ML estimates for materials that may not exist:

In3PdSrMg in Fmmm, #69 by ML-r²SCAN -> imaginary part of the dielectric constant due to interband transitions at 0.75 eV 41.6
Sr2ScAg3Sb4 in P-4m2 by ML-r2SCAN+rVV10 -> imaginary part of the dielectric constant due to interband transitions at 0.75 eV 9.2
Sr2MgCo2As4Pt4 in Pmn21, #31 by ML-r²SCAN -> imaginary part of the dielectric constant due to interband transitions at 0.75 eV 29.3
Pt10Cu10Ga5AlPr4 in Immm, #71 by ML-r²SCAN -> imaginary part of the dielectric constant due to interband transitions at 0.75 eV 62
Zn6CuNiBa2 in Fm-3m, #225 by ML-r²SCAN -> imaginary part of the dielectric constant due to interband transitions at 0.75 eV 20.4
PdIr2GaZr2 in R3m, #160 by ML-r²SCAN -> imaginary part of the dielectric constant due to interband transitions at 0.75 eV 37.9
SnAgSc2 in P4/mmm, #123 by ML-r²SCAN -> imaginary part of the dielectric constant due to interband transitions at 0.75 eV 28.3
ZnAg3Sr in Cmcm, #63 by ML-r²SCAN -> imaginary part of the dielectric constant due to interband transitions at 0.75 eV 51.0
In2Ag9Y3 in R-3m, #166 by ML-r²SCAN -> imaginary part of the dielectric constant due to interband transitions at 0.75 eV 68
Pd3Ni4V in I4/mmm, #139 by ML-r²SCAN -> imaginary part of the dielectric constant due to interband transitions at 0.75 eV 107
Mg3Ni12Sn in R-3c by ML-r²SCAN -> imaginary part of the dielectric constant due to interband transitions at 0.75 eV 67
MgPd4La2Sb3 in P-4m2, #115 by ML-r²SCAN -> imaginary part of the dielectric constant due to interband transitions at 0.75 eV 32.8
CoCu2Ag3Rh3S9 in P-43m by ML-r²SCAN -> imaginary part of the dielectric constant due to interband transitions at 0.75 eV 10.5
Cu3Pd2Sc2 in C2/m, #12 by ML-r²SCAN -> imaginary part of the dielectric constant due to interband transitions at 0.75 eV 44.9
PtGe3Zn in C2/m, #12 by ML-r²SCAN -> imaginary part of the dielectric constant due to interband transitions at 0.75 eV 33.0
YCaTeS in R3m, #160 by ML-r2SCAN+rVV10 -> imaginary part of the dielectric constant due to interband transitions at 0.75 eV 3.61
AuZn2Sr2 in C2/c, #15 by ML-r²SCAN -> imaginary part of the dielectric constant due to interband transitions at 0.75 eV 54
Zr2PBi in P63/mmc, #194 by ML-r²SCAN -> imaginary part of the dielectric constant due to interband transitions at 0.75 eV 43.8
Ga10Zn3MnLu4 in R-3m, #166 by ML-r²SCAN -> imaginary part of the dielectric constant due to interband transitions at 0.75 eV 56
Pt9Pd3Mo2FeTi7 in P-4m2, #115 by ML-r²SCAN -> imaginary part of the dielectric constant due to interband transitions at 0.75 eV 45.9
Al2CrTiO8 in Cmmm by ML-r²SCAN -> imaginary part of the dielectric constant due to interband transitions at 0.75 eV 4.85
Ga8YLa3Ca3 in P-3m1, #164 by ML-r2SCAN+rVV10 -> imaginary part of the dielectric constant due to interband transitions at 0.75 eV 40.0
Co3GaAl3MnY2 in Amm2, #38 by ML-r²SCAN -> imaginary part of the dielectric constant due to interband transitions at 0.75 eV 41.0
YPdIn4 in Cmcm by ML-r²SCAN -> imaginary part of the dielectric constant due to interband transitions at 0.75 eV 53